Estimated by a model fitted to DFT

θ-Al2O3, Hf on Al's site next to Sr on Al's site by surrogate HSE06 (remark: shallow levels aren't counted) -> +2/+1 charge-state transition energy above the VBM 0.34 eV
4H-SiC, Al on the C site next to B on the C site by estimated HSE06 -> complex binding energy for total charge -1 0.45 eV
m-HfO2, Ca substituting for Hf paired with an extra, interstitial N atom by ML-HSE06 (remark: shallow levels aren't counted) -> position of the +1/0 level above the VBM 1.61 eV
β-Ga2O3, Al(i) in the +1 charge state by ML-HSE06 -> migration barrier 1.13 eV
cubic diamond (C), Si on C's site next to Sn on C's site by ML-HSE06 (remark: shallow levels aren't counted) -> +2/+1 level, VBM-referenced 0.2 eV
diamond cubic Si (space group Fd-3m), nearest-neighbor pair of interstitial silicon and silver replacing a silicon atom by estimated HSE06 -> fixed-charge binding energy (q = 0) 3.09 eV
α-GaN, interstitial vanadium complexed with a Sc-on-Ga substitution by estimated HSE06 -> complex binding energy (positive means attraction) for (Sc_Ga–vanadium_i)^{0} from Sc_Ga^{0} + vanadium_i^{0} 0.49 eV
monoclinic ZrO2, complex of the N_i defect and the Zr monovacancy at nearest-neighbour separation by ML-predicted HSE06 (remark: shallow levels aren't counted) -> transition level above valence band (+1/-1) 1.87 eV
low quartz (SiO2), complex of the O_i defect and the Na_i defect at nearest-neighbour separation by estimated HSE06 -> binding energy in the neutral charge state 4.86 eV
zinc-blende GaAs (space group F-43m), Y on Ga's site next to interstitial Cr by ML-estimated HSE06 (remark: shallow levels aren't counted) -> transition level above valence band (+1/0) 1 eV